# Neural-network predictions for materials that may not exist (not simulated directly)

At the ML-r²SCAN level, Cd dissolved in Cu at 500 K shows a Gibbs energy of GB segregation of -0.51 eV.
At the ML-r²SCAN level, the (010) surface plane of monoclinic Ca5Sm2Hf (C2/m, #12) shows a work function of 2.88 eV.
According to ML-r²SCAN, rhombohedral Ca3BeIn2O7 (R3, #146) has a shear modulus of elasticity of 46.7 GPa.
At the ML-r²SCAN level, monoclinic La3Ni2C4 (C2/m, #12) (remark: without LO-TO splitting) shows a top zone-centre optical mode of 1348 cm^-1.
According to an ML model of the study of adsorption in HSE06+D4 (starting from r2SCAN+rVV10's structures), the (001) surface plane of tetragonal NaSc5N5 (P4/mmm, #123) has an E_ads of CO (HSE06+D4) of -1.26 eV.
According to ML-r2SCAN+D3, amorphous Sb23Ge14Te63 (remark: a learned potential made the glass) has an estimated band gap excluding tail states of 0.94 eV.
According to ML-r²SCAN, Sb dissolved in Cu at 600 K has a Gibbs energy of GB segregation of -0.73 eV.
According to ML-r²SCAN, Y15AuSi16 (Cmm2) has a shear modulus of elasticity of 62 GPa.
According to ML-r2SCAN with hybrid band edges, amorphous Sc0.8Er0.2O1.29N0.14 on 4H-SiC (remark: a learned potential made the glass; this method failed a lab check; 4f levels left out) has a conduction band offset (CBO, barrier for electrons) of 0.36 eV.
According to ML-r2SCAN+rVV10, triclinic C12H10Cl2P2O6 (P-1, #2) has a hole effective mass of 6.0 mₑ.
At the ML-r2SCAN+U+rVV10 level, monoclinic MgF4 (C2/m, #12) shows a hole effective mass of 6.1 mₑ.
According to ML-r²SCAN, monoclinic LaTa2W2O11ClF (P2_1/m, #11) has an estimated band gap of 0.00 eV.